- Sc2MgMnC (space group P4/mmm), (100) surface: ML-r²SCAN work function 3.34 eV
- YTa₂Al₁₁Cu₄Ir (space group Amm2), (013)-oriented surface: ML-r²SCAN work function 4.28 eV
- Ti₅Ta₅Si₆ (space group Amm2), (100)-oriented surface: ML-r²SCAN work function 4.02 eV
- MgSn (space group R3̄m), (0001)-oriented surface: ML-r²SCAN work function 4.04 eV
- LiHf2Ge2 (space group P4/mbm), (100) surface: ML-r²SCAN work function 3.71 eV
- Ba2Au5Zn3 (space group Ibam), (031) surface: ML-r²SCAN work function 3.29 eV
- platinum diantimonide (PtSb₂) (space group Pnnm), (010)-oriented surface: ML-r²SCAN work function 4.76 eV
- LaMg₄Ga₂ (space group Cmmm), (001)-oriented surface: ML-r²SCAN work function 3.45 eV
- Y₅Ag₄ (space group I4/mmm), (112)-oriented surface: ML-r²SCAN work function 3.09 eV
- Sm₂Ir₃Ge₉ (space group Pmm2), (011)-oriented surface: ML-r²SCAN work function 4.22 eV
- MnTaNb₂S₆ (space group Cmcm), (010)-oriented surface: ML-r²SCAN+rVV10 work function 4.30 eV
- ZrRhAs (space group Pmmn), (130)-oriented surface: ML-r²SCAN work function 3.99 eV
- Mn₃Cr₂Au (space group P3̄m1), (101̄3)-oriented surface: ML-r²SCAN work function 4.13 eV
- BaBi₂Sb (space group C2/m), (111̄)-oriented surface: ML-r²SCAN+rVV10 work function 3.72 eV
- ZrWY (space group Pnma), (101)-oriented surface: ML-r²SCAN work function 3.02 eV
- Pt₃Se (space group Imm2), (100)-oriented surface: ML-r²SCAN work function 5.32 eV